Estimates from a network trained on simulations for known or invented materials

Q: What does ML-r2SCAN+rVV10 with HSE06 band edges give for Pnma Ru2Si(001) on C2/c CaGa4O7(100) (remark: this method failed a lab check)?
A: The Schottky barrier Φ<sub>n</sub> is 1.2 eV.